Surrogate-model predictions

Calculations on a complex of a phosphorus atom occupying an oxygen lattice site and a tungsten atom occupying an aluminum lattice site in theta-aluminum(III) oxide with surrogate hybrid DFT (HSE06) (remark: shallow levels aren't counted) yield a (-2/-1) thermodynamic transition level above the valence band edge of 6.37 eV.
Calculations on a complex of a lithium atom occupying a gallium lattice site and a native oxygen interstitial in beta-gallium sesquioxide with surrogate hybrid DFT (HSE06) (remark: shallow levels aren't counted) yield a (-4/-2) thermodynamic transition level above the valence band edge of 4.1 eV.
Calculations on a complex of a manganese atom occupying a gallium lattice site and a vacant indium site in indium gallium zinc oxide [P2/m, No. 10] (modeled as an ordered alloy) with surrogate hybrid DFT (HSE06) (remark: shallow levels aren't counted) yield a (-2/-1) thermodynamic transition level above the valence band edge of 1.44 eV.
Calculations on a complex of a carbon atom occupying a nitrogen lattice site and the manganese interstitial in sinoite (disilicon dinitride oxide) with ML-estimated hybrid DFT (HSE06) yield a binding energy of the complex for neutral pair from neutral constituents (> 0 is attractive) of 2.89 eV.
With ML-predicted hybrid DFT (HSE06), we obtain for a complex of a phosphorus atom occupying a silicon lattice site and a tin atom occupying a silicon lattice site in 4H-carborundum [P6_3mc, No. 186] a binding energy of the complex for P_{Si}^• + Sn_{Si}^× → (P_{Si}–Sn_{Si})^• (> 0 is attractive) of 0.03 eV.
With ML-estimated hybrid DFT (HSE06), we obtain for a complex of an aluminum atom occupying a titanium lattice site and an arsenic atom occupying an oxygen lattice site in anatase titanium(IV) oxide (remark: shallow levels aren't counted) a (+1/+2) thermodynamic transition level above the valence band edge of 2.63 eV.
With ML-predicted hybrid DFT (HSE06), we obtain for a complex of an iron atom occupying a gallium lattice site and a tellurium atom occupying a nitrogen lattice site in wurtzite gallium mononitride a binding energy of the complex for EF = Ev + Eg/2 (> 0 is attractive) of 0.32 eV.
Calculations on a complex of a vacant hafnium site and the potassium interstitial in m-hafnium(IV) oxide with estimated hybrid DFT (HSE06) yield a binding energy of the complex for Va_{Hf}′ + K_{i}^• → (Va_{Hf}–K_{i})^× (> 0 is attractive) of 2.49 eV.
Calculations on a complex of an arsenic atom occupying an oxygen lattice site and a strontium atom occupying a zirconium lattice site in monoclinic zirconium(IV) oxide [P2_1/c, No. 14] with estimated hybrid DFT (HSE06) yield a binding energy of the complex for As_{O}^••••• + Sr_{Zr}′′ → (As_{O}–Sr_{Zr})^••• (> 0 is attractive) of 2.84 eV.
With ML-estimated hybrid DFT (HSE06), we obtain for a complex of a tungsten atom occupying a tin lattice site and a vacant oxygen site in α-tin(II) oxide [P4/nmm, No. 129] a binding energy of the complex for neutral pair from neutral constituents (> 0 is attractive) of 0.29 eV.
Calculations on a complex of a gallium atom occupying a cerium lattice site and the nickel interstitial in ceria (ceric oxide) with estimated hybrid DFT (HSE06) (remark: shallow levels aren't counted) yield a (-2/-1) thermodynamic transition level above the valence band edge of 3.45 eV.
Calculations on Ca on Si's site next to N on Si's site in beta-Si3N4 [P63/m] with ML-hybrid DFT (HSE06) (remark: shallow levels aren't counted) yield a (0/+1) thermodynamic transition level above the valence band edge of 0.89 eV.
With ML-estimated hybrid DFT (HSE06), we obtain for a complex of a sodium atom occupying an aluminum lattice site and the beryllium interstitial in rhombohedral perovskite lanthanum aluminium oxide a binding energy of the complex for Na_{Al}′′ + Be_{i}^•• → (Na_{Al}–Be_{i})^× (> 0 is attractive) of 1.18 eV.
Calculations on a complex of a molybdenum atom occupying a cadmium lattice site and the fluorine interstitial in zinc blende cadmium(II) telluride with surrogate hybrid DFT (HSE06) (remark: shallow levels aren't counted) yield an acceptor ionization energy (-1/0) of 1.08 eV.
With ML-estimated DFT (r2SCAN), we obtain for interstitial nitrogen diffusion in beryllium monoxide [P6_3mc, No. 186] (wurtzite, 1+ charge state) a migration barrier of 2.16 eV.
With surrogate hybrid DFT (HSE06), we obtain for La on Zn's site next to interstitial Cl in zinc-blende ZnS [F-43m] a binding energy of the complex for neutral pair from neutral constituents (> 0 is attractive) of 3.04 eV.
With surrogate hybrid DFT (HSE06), we obtain for C on O's site next to W on Zr's site in HfZrO4 [Pc] (an ordered alloy) (remark: shallow levels aren't counted) a (-2/-1) thermodynamic transition level above the valence band edge of 4.81 eV.
With estimated hybrid DFT (HSE06), we obtain for a complex of a carbon atom occupying an oxygen lattice site and the beryllium interstitial in bixbyite yttrium sesquioxide (remark: shallow levels aren't counted) a (+4/+6) thermodynamic transition level below the conduction band edge of 3.46 eV.
Calculations on interstitial argon diffusion in gallium(III) antimonide [F-43m, No. 216] (zinc-blende, neutral charge state) with estimated DFT (r2SCAN) yield a migration barrier of 0.97 eV.
With ML-hybrid DFT (HSE06), we obtain for a complex of an aluminum atom occupying a lanthanum lattice site and a boron atom occupying a lanthanum lattice site in hexagonal lanthanum sesquioxide (remark: shallow levels aren't counted) a (-2/0) thermodynamic transition level below the conduction band edge of 0.68 eV.
Calculations on diffusion of the Cd_{Si}-Va_{Si} complex in nickel monosilicide [Pnma, No. 62] (orthorhombic) with estimated DFT (r2SCAN) yield a migration barrier of 1.84 eV.
With ML-predicted hybrid DFT (HSE06), we obtain for a complex of the iron interstitial and a native oxygen interstitial in wurtzite zinc monoxide [P6_3mc, No. 186] a binding energy of the complex for Fe_{i}^•• + O_{i}^× → (Fe_{i}–O_{i})^•• (> 0 is attractive) of 0.61 eV.
Calculations on a complex of a germanium atom occupying a silicon lattice site and the vanadium interstitial in hafnon (hafnium(IV) silicate) with estimated hybrid DFT (HSE06) yield a binding energy of the complex for Ge_{Si}^× + vanadium_{i}^••• → (Ge_{Si}–vanadium_{i})^••• (> 0 is attractive) of 0.22 eV.
Calculations on a complex of the cobalt interstitial and the chromium interstitial in C-type scandium sesquioxide with ML-estimated hybrid DFT (HSE06) (remark: shallow levels aren't counted) yield a (-2/-1) thermodynamic transition level above the valence band edge of 5.65 eV.
Calculations on a complex of the lithium interstitial and the vanadium interstitial in wurtzite aluminium nitride with surrogate hybrid DFT (HSE06) yield a binding energy of the complex for Li_{i}^• + vanadium_{i}^• → (Li_{i}–vanadium_{i})^•• (> 0 is attractive) of -0.15 eV.
Calculations on Al on Ge's site next to Ba on Ge's site in rutile GeO2 [P42/mnm] with surrogate hybrid DFT (HSE06) yield a binding energy of the complex for Al_{Ge}′ + Ba_{Ge}^•• → (Al_{Ge}–Ba_{Ge})^• (> 0 is attractive) of 1.24 eV.
Calculations on a complex of a nitrogen atom occupying an arsenic lattice site and a sodium atom occupying a gallium lattice site in ZB gallium monoarsenide with ML-hybrid DFT (HSE06) yield a binding energy of the complex for neutral pair from neutral constituents (> 0 is attractive) of 0.96 eV.
Calculations on a complex of a chlorine atom occupying a sulfur lattice site and a strontium atom occupying a tungsten lattice site in 2H-tungsten(IV) sulfide with ML-estimated hybrid DFT (HSE06) (remark: shallow levels aren't counted) yield a (0/+1) thermodynamic transition level above the valence band edge of 0.06 eV.
With ML-estimated hybrid DFT (HSE06), we obtain for a complex of an iodine atom occupying a selenium lattice site and the hydrogen interstitial in zinc blende ZnSe [F-43m, No. 216] a binding energy of the complex for neutral pair from neutral constituents (> 0 is attractive) of 1.95 eV.
With ML-estimated hybrid DFT (HSE06), we obtain for a complex of a gallium atom occupying a germanium lattice site and a tin atom occupying a germanium lattice site in zinc blende Si0.5Ge0.5 [F-43m, No. 216] (modeled as an ordered alloy) a binding energy of the complex for Ga_{Ge}′ + Sn_{Ge}^× → (Ga_{Ge}–Sn_{Ge})′ (> 0 is attractive) of 0 eV.
Calculations on Mg on Mo's site next to Sr on Mo's site in 2H-MoS2 [P63/mmc] with ML-predicted hybrid DFT (HSE06) yield a binding energy of the complex for Mg_{Mo}^× + Sr_{Mo}^× → (Mg_{Mo}–Sr_{Mo})^× (> 0 is attractive) of 1.83 eV.
Calculations on a complex of a boron atom occupying an indium lattice site and the chromium interstitial in zinc blende indium monophosphide with ML-hybrid DFT (HSE06) yield a binding energy of the complex for B_{In}^× + Cr_{i}^•• → (B_{In}–Cr_{i})^•• (> 0 is attractive) of 0.35 eV.